Surrogate-model predictions

Crystal & Symmetry & Case & Method & Remark & Result \\
\hline
β-gallium oxide & - & K at the Ga position adjacent to Be at an interstitial site & ML-predicted HSE06 & shallow levels aren't counted & (2+/1+) defect level above the top of the valence band 0.59 eV \\
cubic yttrium oxide & - & Fe at the Y position adjacent to Mn at an interstitial site & ML-HSE06 & shallow levels aren't counted & (1-/2-) defect level above the top of the valence band 5.15 eV \\
cubic diamond (carbon) & - & substitutional S atom adjacent to F at an interstitial site & ML-estimated HSE06 & shallow levels aren't counted & (1+/0) defect level above the top of the valence band 3.38 eV \\
wurtzite AlN & P63mc & Cd on Al's site next to Ge on Al's site & ML-estimated HSE06 & shallow levels aren't counted & (0/2-) defect level above the top of the valence band 5.16 eV \\
bixbyite indium oxide & #206 & C at the O position adjacent to Cl at the O position & ML-predicted HSE06 & shallow levels aren't counted & (3+/1+) defect level above the top of the valence band 2.39 eV \\
α-Al2O3 & R-3c & Mo on Al's site next to Si on Al's site & ML-predicted HSE06 & shallow levels aren't counted & (0/1-) defect level above the top of the valence band 6.77 eV \\
rutile GeO2 & P42/mnm & S on O's site next to interstitial Fe & estimated HSE06 & shallow levels aren't counted & (2+/1+) defect level above the top of the valence band 2.15 eV \\
m-hafnium oxide & - & Ca at the Hf position adjacent to N at an interstitial site & surrogate HSE06 & shallow levels aren't counted & (1-/3-) defect level above the top of the valence band 3.22 eV \\
HZO & #7 & La at the Zr position adjacent to W at the Zr position, compositionally ordered alloy & ML-HSE06 & shallow levels aren't counted & (2+/1+) defect level above the top of the valence band 0.46 eV \\
zinc blende indium phosphide & #216 & Cd at the In position adjacent to W at the In position & ML-predicted HSE06 & shallow levels aren't counted & (1+/0) defect level above the top of the valence band 0.98 eV \\
4H-silicon carbide & - & As at the C position adjacent to Cr at an interstitial site & ML-predicted HSE06 & shallow levels aren't counted & (3+/2+) defect level above the top of the valence band 0.57 eV \\
monoclinic zirconia & - & Ca at the Zr position adjacent to interstitial O & estimated HSE06 & shallow levels aren't counted & (2-/4-) defect level above the top of the valence band 2.89 eV \\